Properties predicted by machine learning for real and hypothetical materials (not simulated directly)

| Formula | Space group | Functional | Static dielectric constant κ |
|---|---|---|---|
| MgBi₅Se₃Br₃O₁₅ | P1̄, triclinic | ML-DFT-r2SCAN | 29 |
| double perovskite La₂CoPtO₆ | - | ML-PBEsol+U | 21 |
| Rb5CoSe4 | Cmc21 | ML-r2SCAN and r2SCAN+rVV10 | 8 |
| FeNb₃(PO₄)₆ | R3, rhombohedral | ML-r2SCAN+U and HSE06 | 11 |
| Al₆As₄O₁₅ | C222₁, orthorhombic | ML-r2SCANh | 6.2 |
| Mg₂Hg₂SSe₃ | C2, monoclinic | ML-HSEsol | 12 |
| ZnMnO₂ | P6̄c2, hexagonal | ML-r2SCAN+U and HSE06 | 10 |
| nickel tungsten oxide | P2₁/c, monoclinic | ML-PBEsol+U | 37 |
| Ga₇Te₁₀ | R32, rhombohedral | ML-r2SCAN+rVV10 | 12 |
| In₂Si₂O₅ | Fm3̄m, cubic | ML-r2SCAN and HSE06 | 14 |
| TaGe₂Cl₂O₅ | Pbca, orthorhombic | ML-DFT-HSE06 | 11 |
| CaMnF₅ | C2/c, monoclinic | ML-r2SCAN+U and HSE06 | 6.0 |
| CdGaAsS | R3m | ML-r2SCAN and r2SCAN+rVV10 | 11 |
| BaPdSe | Cmcm | ML-r2SCANh | 15 |
| Mn₂Ti₃GeO₁₂ | Cmmm, orthorhombic | ML-r2SCAN+U, with PBEsol+U's ε∞ | 52 |
| Ba₃ZnIrO₆ | R3̄c, rhombohedral | ML-PBEsol+U | 19 |